We used a machine-learned model to estimate what the named method would give for every value below; these are not calculations or measurements. Some random noise has been added.

We consider interstitial B at the Si(111) face beneath a layer of CaAl2 (remark: an idealized interface), for which the ML-r2SCAN energy of segregation (dopant at the optimal interface site minus dopant in the semiconductor) is -2.29 eV.
Evaluating the segregation energy (negative when the best interface site is more stable than a site inside the semiconductor) for an extra Sc atom between lattice sites placed at the Zr5Pb3-on-Si(001) interface (remark: an idealized interface) with ML-r2SCAN gives about -1.8 eV.
Within ML-r2SCAN, the interfacial segregation energy (energy at the preferred interface site, taking the semiconductor interior as zero) for substitutional S on the Si site at the PdGa5 (relaxed from COD 1522867)/Si(001) interface (remark: an idealized interface) comes to -2.25 eV.
The ML-HSE06 functional places the binding energy (separated minus paired, all defects neutral) for the Pd interstitial adjacent to a single Mg atom replacing In in In0.5Ga0.5As, with In and Ga in alternate (001) planes (the real alloy is mostly random) at 1.2 eV.
The ML-HSE06 value of the pair stabilization energy (energy saved by combining two neutral defects into a neutral complex) for substitutional La on the Si site paired with a single Au atom replacing Si at nearest-neighbour distance in SiGe is about 0.8 eV.
Turning to substitutional Sn located at the Si(001)/Ni2B boundary (remark: an idealized interface), the ML-r2SCAN interfacial segregation energy amounts to 0.0 eV.
The ML-r2SCAN+rVV10 number for the relaxed work of separation (impurity left on the energetically preferred surface) of the W(110)/Co2Si-type Ni2Si(210) junction incorporating H impurities at 1.3e15 cm⁻² (remark: this method has passed no lab check, and failed one on pairs that react) is 2.3 J/m².
Entry for the Nb(110)-on-HfSi(210) (FeB structure) interface carrying a sheet density of 3.8e14 C atoms per cm² (remark: not checked against measurements): ML-r2SCAN relaxed separation energy per unit area = 3.5 J/m2.
Within the ML-r2SCAN approximation, the bulk-to-interface segregation energy for Ge occupying one Si site at the LaIr5/Si(111) interface (remark: an idealized interface) takes the value -0.10 eV.
ML-r2SCAN+rVV10 | CuAu(101) on Cu2O(111) (cuprite structure) with an amount of H equivalent to 0.38 ML between them (remark: this method failed a lab check: a work of adhesion's change between two substrates) | work of separation after relaxation | 1.24 J/m²
For the binding energy for the nearest-neighbour configuration of the Nb-on-Si substitution and Ge substituting for Si in ZrSiO4 (I41/amd) (remark: all defects neutral), the ML-HSE06 value is 0.46 eV.
Using ML-r2SCAN+rVV10, we find that the impurity-modified work of separation for Cu(001) in contact with polar orthorhombic hafnia-type HfO2(110) across an interface containing Al at an areal density of 5.5 nm^-2 (remark: this method failed a lab check: a work of adhesion's change between two substrates) is 2.8 J/m2.
Entry for the 1NN complex of the P_Zr substitutional defect with one Cl atom in place of a host O atom in zircon, ZrSiO4: ML-HSE06 pair binding energy (neutral charge states, negative if unbound) = 3.38 eV.
